Surrogate-model predictions

Compound, Space group, System, Functional, Result
4H-SiC, P63mc, nitrogen atom occupying a carbon site paired with zinc on the carbon site, estimated HSE06, binding energy for all-neutral constituents 2.87 eV
polar orthorhombic HfO2, -, single N atom replacing O and Li occupying one Hf site on neighbouring sites, ML-estimated HSE06, fixed-charge binding energy for Li_Hf(-3) + N_O(+3) → Li_Hf–N_O(0) 3.28 eV
α-Al2O3, R-3c, N-on-O substitution directly beside the Ta-on-Al substitution, surrogate HSE06, binding energy of the pair in charge state -2 -0.11 eV
beta-Ga2O3, -, nearest-neighbor pair of an oxygen interstitial and substitutional nitrogen on the oxygen sublattice, surrogate HSE06, reaction energy gain for N_O(+1) + O_i(0) → N_O–O_i(+1) 1.26 eV
HfSiO4, I41/amd, complex of B on the Si site and a Sc atom occupying a Si site, ML-HSE06, pair binding energy for a Fermi level at mid-gap -0.15 eV
HfZrO4, Pc, "O vacancy adjacent to Sc at a site normally held by Zr, an ordered alloy", ML-predicted HSE06, reaction energy gain for Sc_Zr(-1) + v_O(+1) → Sc_Zr–v_O(0) 0.43 eV
tetragonal SrTiO3, -, substitutional Zr on the Sr sublattice beside I substituting for O, estimated HSE06, complex binding energy for total charge +6 0.17 eV
zinc-blende ZnTe, -, P on Te's site next to S on Te's site, ML-predicted HSE06, fixed-charge binding energy for P_Te(-1) + S_Te(0) → P_Te–S_Te(-1) 0.07 eV